Estimated by a model fitted to DFT

Compound & Functional & Remark & Result \\
\hline
CaTi₂O₄(001)/KI(100) junction & estimated r2SCAN+rVV10 & this method failed a lab check: work of separation & work of separation per unit area 0.47 J/m^2 \\
Ru₄Si₃(001)/Zr₃GeO₈(101) junction & estimated r2SCAN+rVV10 & this method failed a lab check: work of separation & work of separation per unit area 1.91 J/m^2 \\
I41/a CaWO4(112) on Fd-3m ZnAl2S4(100) & estimated r2SCAN+rVV10 & - & work of separation per unit area 0.95 J/m^2 \\
Pm-3m LuMg(111) on P4/nmm TmOI(001) & estimated r2SCAN+rVV10 & this method failed a lab check: work of separation & work of separation per unit area 0.87 J/m^2 \\
monoclinic MoO₂(010)/SrMg₂N₂(0001) junction & estimated r2SCAN+rVV10 & this method failed a lab check: work of separation & work of separation per unit area 1.47 J/m^2 \\
Im-3m Fe(110) on P6/mmm LaGa2(10-11) & estimated r2SCAN+rVV10 & - & work of separation per unit area 2.84 J/m^2 \\
CuAl(101̄)/Zn(0001) junction & estimated r2SCAN+rVV10 & - & work of separation per unit area 1.82 J/m^2 \\
TaSb₂(101̄)/NbIr₃(111) junction & estimated r2SCAN+rVV10 & - & work of separation per unit area 2.46 J/m^2 \\
Cr₅B₃(112)/Bi₂Te₂S(0001) junction & estimated r2SCAN+rVV10 & this method failed a lab check: work of separation & work of separation per unit area 2.42 J/m^2 \\
La(111) on a GaN(112̄0) substrate & estimated r2SCAN+rVV10 & this method failed its lab check & interface separation energy 2.55 J/m^2 \\
Ba₄As₂O(001)/SrCl₂(110) junction & estimated r2SCAN+rVV10 & - & work of separation per unit area 0.38 J/m^2 \\
Sr(001) on a KMgF₃(110) substrate & estimated r2SCAN+rVV10 & this method failed a lab check: a work of adhesion's change between two substrates & interface separation energy 0.5 J/m^2 \\